Machine-learning estimates, not calculations

4H-SiC in P6₃mc, Ga_Si–Nᵢ center / estimated hybrid DFT (HSE06) / binding energy (positive if they attract) (Ga_Si(-1) + N_i(+1) → Ga_Si–N_i(0)) 0.85 eV
ferroelectric orthorhombic HfO₂, C_O–Sn_Hf center / surrogate hybrid DFT (HSE06) / binding energy (positive if they attract) (C_O(-2) + Sn_Hf(0) → C_O–Sn_Hf(-2)) 0.9 eV